Learned estimates of DFT results:

Formula & Space group & Case & Functional & Remark & Result \\
\hline
Be$_7$Zn$_2$PoTe$_6$Se$_2$ & I-4m2 & - & ML-r2SCAN & - & electron effective mass m* 0.4 m_0 \\
InGaAs (In fraction 0.875)/GaAsSb (Sb fraction 0.25) heterostructure, strained to GaAs (001) & - & - & ML-HSE06+SOC & this method failed a lab check & conduction band discontinuity ΔE$_c$ (positive if higher in GaAs$_{0.75}$Sb$_{0.25}$) 0.6 eV \\
crystalline W$_3$Ti/a-SiO$_2$ stack & - & - & ML-r2SCAN & a learned potential made the glass; this method failed a lab check & Φ$_m$,eff 4.2 eV \\
LaSc$_6$V$_3$N$_6$ (lanthanum scandium vanadium nitride) & P-6m2 & - & ML-r2SCAN & - & intrinsic resistivity at 300 K 58 micro-ohm cm \\
non-crystalline Hf$_{32.4}$Ba$_{1.4}$O$_{66.2}$ & - & - & ML-r2SCAN with HSE06's shift & a learned potential made the glass; this method failed a lab check & estimated Tauc band gap 5.5 eV \\
VNi$_3$ on top of InAlP$_2$ (110) & - & - & ML-r2SCAN & - & interfacial energy σ 0.6 J/m2 \\
Pb (111) coating on Sr-terminated SrZrO$_3$ (101) & - & - & ML-r2SCAN+rVV10 with HSE06 band edges & - & electron injection barrier 2.2 eV \\
C$_{24}$H$_{28}$B$_2$N$_4$Ni & P-1 & - & ML-HSE06 & - & estimated energy band gap 3.5 eV \\
Fe2SeS & Pmn21 & temperature: 300 & ML-r2SCAN+rVV10 & - & average lattice thermal conductivity κ$_L$ at 300 K without isotope scattering (Boltzmann transport equation, r2SCAN) 6 W m-1 K-1 \\
La$_3$CuO$_5$ (lanthanum copper oxide) & P1 & - & ML-r2SCAN & - & static ε$_r$ 19 \\
non-crystalline germanium-silicon-tellurium (51 at.% Ge, 22 at.% Si and 27 at.% Te) & - & - & an ML model of a learned potential & - & mass per unit volume 4.7 g/cm3 \\
ScZn$_4$Ga$_2$ intermetallic & Cmmm & neutral Ga-site vacancy, Ga-rich growth conditions & ML-r2SCAN & - & ΔE$_f$ 0.9 eV \\
LiBa$_2$ReN$_4$ (lithium barium rhenium nitride) & P2$_1$/m & Re-site Mo & ML-r2SCAN with HSE06 band edges & further charges may be stable & E(0/−) - E$_{VBM}$ 0.9 eV \\
Te2Se3 & C2/m & - & ML-r2SCAN+rVV10 & - & shear modulus 11 GPa \\
MgMnGa2 & P21/c & - & ML-r2SCAN & - & shear modulus 38 GPa \\
non-crystalline B$_{23.8}$Ca$_{20.3}$O$_{55.9}$ & - & - & ML-r2SCAN with HSE06's shift & a learned potential made the glass; this method failed a lab check & estimated Tauc band gap 6.5 eV \\